Estimates from a network trained on simulations (not calculations)

junction between AlAs<sub>0.75</sub>P<sub>0.25</sub> and Hg<sub>0.3125</sub>Zn<sub>0.6875</sub>S, strained to ZnSe (001); ML-HSE06 + spin-orbit coupling (remark: this method failed a lab check); CBO (Hg<sub>0.3125</sub>Zn<sub>0.6875</sub>S − AlAs<sub>0.75</sub>P<sub>0.25</sub>): -0.6 eV
junction between In<sub>0.5625</sub>Ga<sub>0.4375</sub>As<sub>0.625</sub>P<sub>0.375</sub> and In<sub>0.875</sub>Ga<sub>0.125</sub>As<sub>0.8125</sub>P<sub>0.1875</sub>, strained to InP (001); ML-HSE06 + spin-orbit coupling (remark: this method failed a lab check); CBO (In<sub>0.875</sub>Ga<sub>0.125</sub>As<sub>0.8125</sub>P<sub>0.1875</sub> − In<sub>0.5625</sub>Ga<sub>0.4375</sub>As<sub>0.625</sub>P<sub>0.375</sub>): -0.2 eV
junction between In<sub>0.9375</sub>Ga<sub>0.0625</sub>P and Zn<sub>0.75</sub>Cd<sub>0.25</sub>Se, strained to InP (110); ML-HSE06 + spin-orbit coupling (remark: this method failed a lab check); CBO (Zn<sub>0.75</sub>Cd<sub>0.25</sub>Se − In<sub>0.9375</sub>Ga<sub>0.0625</sub>P): 0.0 eV
junction between In<sub>0.0625</sub>Al<sub>0.9375</sub>P and Zn<sub>0.5625</sub>Mg<sub>0.4375</sub>Se, strained to GaAs (001); ML-HSE06 + spin-orbit coupling (remark: this method failed a lab check); CBO (Zn<sub>0.5625</sub>Mg<sub>0.4375</sub>Se − In<sub>0.0625</sub>Al<sub>0.9375</sub>P): 0.3 eV
junction between CdTe and Hg<sub>0.375</sub>Cd<sub>0.625</sub>S<sub>0.3125</sub>Te<sub>0.6875</sub>, strained to CdTe (001); ML-HSE06 + spin-orbit coupling (remark: this method failed a lab check); CBO (Hg<sub>0.375</sub>Cd<sub>0.625</sub>S<sub>0.3125</sub>Te<sub>0.6875</sub> − CdTe): -0.7 eV
junction between Al<sub>0.3125</sub>Ga<sub>0.6875</sub>As<sub>0.6875</sub>Sb<sub>0.3125</sub> and In<sub>0.6875</sub>Al<sub>0.3125</sub>As, strained to In<sub>0.5</sub>Al<sub>0.5</sub>As<sub>0.625</sub>Sb<sub>0.375</sub> (001); ML-HSE06 + spin-orbit coupling (remark: this method failed a lab check); CBO (In<sub>0.6875</sub>Al<sub>0.3125</sub>As − Al<sub>0.3125</sub>Ga<sub>0.6875</sub>As<sub>0.6875</sub>Sb<sub>0.3125</sub>): -0.3 eV
Si0.125Ge0.875/Ge on GaAs(001); ML-HSE06 + spin-orbit coupling (remark: this method failed a lab check); CBO (Ge − Si<sub>0.125</sub>Ge<sub>0.875</sub>): 0.0 eV
junction between In<sub>0.125</sub>Ga<sub>0.875</sub>As and In<sub>0.375</sub>Ga<sub>0.625</sub>P, strained to GaAs<sub>0.375</sub>P<sub>0.625</sub> (001); ML-HSE06 + spin-orbit coupling (remark: this method failed a lab check); CBO (In<sub>0.375</sub>Ga<sub>0.625</sub>P − In<sub>0.125</sub>Ga<sub>0.875</sub>As): 0.3 eV
Al0.8125Ga0.1875P/In0.0625Al0.9375Sb0.3125P0.6875 on GaAs(001); ML-HSE06 + spin-orbit coupling (remark: this method failed a lab check); CBO (In<sub>0.0625</sub>Al<sub>0.9375</sub>Sb<sub>0.3125</sub>P<sub>0.6875</sub> − Al<sub>0.8125</sub>Ga<sub>0.1875</sub>P): 0.2 eV
junction between In<sub>0.5625</sub>Al<sub>0.25</sub>Ga<sub>0.1875</sub>As and InP, strained to ZnSe<sub>0.3125</sub>Te<sub>0.6875</sub> (110); ML-HSE06 + spin-orbit coupling (remark: this method failed a lab check); CBO (InP − In<sub>0.5625</sub>Al<sub>0.25</sub>Ga<sub>0.1875</sub>As): 0.1 eV
junction between GaAs and In<sub>0.4375</sub>Al<sub>0.1875</sub>Ga<sub>0.375</sub>As, strained to GaAs (110); ML-HSE06 + spin-orbit coupling (remark: this method failed a lab check); CBO (In<sub>0.4375</sub>Al<sub>0.1875</sub>Ga<sub>0.375</sub>As − GaAs): -0.1 eV
junction between In<sub>0.375</sub>Ga<sub>0.625</sub>P and GaAs<sub>0.1875</sub>P<sub>0.8125</sub>, strained to AlAs<sub>0.125</sub>Sb<sub>0.875</sub> (001); ML-HSE06 + spin-orbit coupling (remark: this method failed a lab check); CBO (GaAs<sub>0.1875</sub>P<sub>0.8125</sub> − In<sub>0.375</sub>Ga<sub>0.625</sub>P): -0.1 eV
In0.3125Ga0.6875Sb/In0.25Al0.75As0.3125Sb0.6875 on ZnTe(001); ML-HSE06 + spin-orbit coupling (remark: this method failed a lab check); CBO (In<sub>0.25</sub>Al<sub>0.75</sub>As<sub>0.3125</sub>Sb<sub>0.6875</sub> − In<sub>0.3125</sub>Ga<sub>0.6875</sub>Sb): 0.5 eV
Cd0.125Mg0.875Se0.875Te0.125/InP0.6875Sb0.3125 on GaSb(001); ML-HSE06 + spin-orbit coupling (remark: this method failed a lab check); CBO (InP<sub>0.6875</sub>Sb<sub>0.3125</sub> − Cd<sub>0.125</sub>Mg<sub>0.875</sub>Se<sub>0.875</sub>Te<sub>0.125</sub>): -0.8 eV
junction between In<sub>0.25</sub>Al<sub>0.25</sub>Ga<sub>0.5</sub>As and InAs<sub>0.4375</sub>P<sub>0.5625</sub>, strained to In<sub>0.5</sub>Ga<sub>0.5</sub>As (001); ML-HSE06 + spin-orbit coupling (remark: this method failed a lab check); CBO (InAs<sub>0.4375</sub>P<sub>0.5625</sub> − In<sub>0.25</sub>Al<sub>0.25</sub>Ga<sub>0.5</sub>As): -0.3 eV
junction between GaAs and Al<sub>0.8125</sub>Ga<sub>0.1875</sub>As<sub>0.5</sub>P<sub>0.5</sub>, strained to In<sub>0.25</sub>Al<sub>0.75</sub>P (001); ML-HSE06 + spin-orbit coupling (remark: this method failed a lab check); CBO (Al<sub>0.8125</sub>Ga<sub>0.1875</sub>As<sub>0.5</sub>P<sub>0.5</sub> − GaAs): -0.1 eV